Compound, Space group, Method, Static relative permittivity
CaSm₂O₄, "I4/mmm, tetragonal", ML-r2SCAN and HSE06, 41.6
MnMgSr₃O₆, "R-3c, rhombohedral", ML-r2SCAN+U and HSE06, 12.8
InAg₃I₆, "C2, monoclinic", ML-r2SCAN and r2SCAN+rVV10, 8.1
V₂RuLuO₆, "P1, triclinic", ML-r2SCAN+U and HSE06, 18.1
Ba₂O₃H₂, "C2/m, monoclinic", "ML-r2SCAN+U, with HSE06's ε∞", 17.3
Na₂AlSO₄F₃, "P2₁/m, monoclinic", ML-r2SCAN+U and HSE06, 5.86
silicon nitride (Si₃N₄), "P6₃/m, hexagonal", ML-PBEsol, 8.1
K3LiAs2O7, C2221, ML-r2SCAN, 7.8
KMg₂Co₃B₂PdO₁₂, "P3, trigonal", "ML-r2SCAN, with HSE06's ε∞", 7.9
Rb₃SbS₃, "P2₁3, cubic", ML-r2SCAN and r2SCAN+rVV10, 7.4
CoCu₂F₆, "P-1, triclinic", ML-r2SCAN+U and HSE06, 5.82
Bi₃Ni₃Tl₁₁Se₁₃, "P-1, triclinic", ML-r2SCAN and r2SCAN+rVV10, 46.4
Be₄Sc₃ZrLa₂Rb₃S₁₅, "P-1, triclinic", ML-r2SCAN and HSE06, 13.6
NbSF₃, "P2₁2₁2₁, orthorhombic", ML-r2SCAN, 7.6
AgNbO2F2, Pc, ML-r2SCAN+rVV10, 26.1
CdBiO₂Br, "P4mm, tetragonal", ML-r2SCAN+rVV10 and HSE06, 17.4